Learned estimates of DFT results for real and hypothetical materials (not simulated directly):

[ML-HSE06] Ca2 Cs2 O7 Ti2 [P-3m1]: predicted band gap Eg = 5.5 eV
[ML-HSE06] ZrAlV4Te4Se8 [P3m1]: predicted band gap Eg = 0.1 eV